Surrogate-model predictions (not calculations).

## Mn2HSBr (I4mm), carriers: both
ML-HSE06 with spin-orbit coupling where it matters results
electron effective mass m*: 1.6 m₀